Estimated by a model fitted to DFT

4H-SiC, titanium at a silicon site paired with a lithium atom at an interstitial site by estimated HSE06 (remark: shallow levels aren't counted) => transition level above valence band (+1/0) 2.36 eV
c-BN, substitutional Ge on the B sublattice paired with O replacing a N atom by ML-predicted HSE06 => charge-conserving binding energy for Ge_B(-1) + O_N(-1) → Ge_B–O_N(-2) 3.1 eV